Values estimated by a neural network for real and hypothetical materials.

We ran ML-r2SCAN meta-GGA on TaAlBiO$_{6}$ in P312, no. 149 and found that its intensity reflection coefficient at 550 nm is 19.6 %.
When Sc4CuBi2 in P-4m2 is calculated with ML-r2SCAN+rVV10, the intensity reflection coefficient at 550 nm is 40.8 %.
We ran ML-r2SCAN+rVV10 on GaBBi2 in R3m and found that its intensity reflection coefficient at 550 nm is 48.5 %.
When Ir$_{6}$MoNb in P4/mmm, no. 123 is calculated with ML-r2SCAN meta-GGA, the intensity reflection coefficient at 550 nm is 64.9 %.
When CrWTi$_{3}$ in C2/m, no. 12 is calculated with ML-r2SCAN meta-GGA, the intensity reflection coefficient at 550 nm is 54.4 %.
We ran ML-r2SCAN meta-GGA on Pt$_{2}$NiSc$_{4}$ in I4/mmm, no. 139 and found that its intensity reflection coefficient at 550 nm is 41.5 %.
We ran ML-r2SCAN meta-GGA on NiCrRh$_{2}$ in Fm$\bar{3}$m, no. 225 and found that its intensity reflection coefficient at 550 nm is 69.1 %.
When CuPdTi in I4mm, no. 107 is calculated with ML-r2SCAN meta-GGA, the intensity reflection coefficient at 550 nm is 46.8 %.
We ran ML-r2SCAN meta-GGA on Y$_{6}$As$_{3}$PPt$_{2}$S$_{6}$ in P$\bar{3}$m1, no. 164 and found that its intensity reflection coefficient at 550 nm is 30.4 %.
When Rh$_{5}$Lu$_{6}$Ge in Immm, no. 71 is calculated with ML-r2SCAN meta-GGA, the intensity reflection coefficient at 550 nm is 41.6 %.
We ran ML-r2SCAN meta-GGA on Sn$_{2}$Ga$_{4}$Sc$_{3}$ in C222, no. 21 and found that its intensity reflection coefficient at 550 nm is 59.0 %.
We ran ML-r2SCAN meta-GGA on WTa$_{4}$Ti in C2/m, no. 12 and found that its intensity reflection coefficient at 550 nm is 44.4 %.
We ran ML-r2SCAN meta-GGA on ordered Mg$_{0.25}$Zn$_{0.75}$Au in Pmm2, no. 25 and found that its intensity reflection coefficient at 550 nm is 72.4 %.
We ran ML-r2SCAN meta-GGA on CuPt$_{2}$Sn in P4/mmm, no. 123 and found that its intensity reflection coefficient at 550 nm is 52.5 %.
When Ga$_{2}$InMg$_{2}$ in P4/mbm, no. 127 is calculated with ML-r2SCAN meta-GGA, the intensity reflection coefficient at 550 nm is 82.0 %.
When Zn$_{3}$AuSr in I4mm, no. 107 is calculated with ML-r2SCAN meta-GGA, the intensity reflection coefficient at 550 nm is 75.2 %.
We ran ML-r2SCAN meta-GGA on CrEuSe$_{4}$ in I4$_{1}$/amd, no. 141 and found that its intensity reflection coefficient at 550 nm is 29.6 %.
We ran ML-r2SCAN meta-GGA on Fe2CoAl4 in C2/m and found that its intensity reflection coefficient at 550 nm is 48.5 %.
We ran ML-r2SCAN meta-GGA on Rh$_{2}$Nb$_{5}$Cd in P$\bar{4}$m2, no. 115 and found that its intensity reflection coefficient at 550 nm is 64.7 %.
When Pd$_{11}$Co$_{2}$Al$_{2}$MnTi$_{12}$ in P3m1, no. 156 is calculated with ML-r2SCAN meta-GGA, the intensity reflection coefficient at 550 nm is 51.0 %.
When MnSRuSi in F$\bar{4}$3m, no. 216 is calculated with ML-r2SCAN meta-GGA, the intensity reflection coefficient at 550 nm is 46.4 %.
When In$_{4}$Y$_{3}$La in Pmma, no. 51 is calculated with ML-r2SCAN meta-GGA, the intensity reflection coefficient at 550 nm is 59.4 %.
When Se2MgCu3As4 in P-4m2 is calculated with ML-r2SCAN meta-GGA, the intensity reflection coefficient at 550 nm is 37.3 %.
When AgGa$_{2}$Sc$_{4}$CaS$_{3}$ in P$\bar{3}$m1, no. 164 is calculated with ML-r2SCAN meta-GGA, the intensity reflection coefficient at 550 nm is 44.3 %.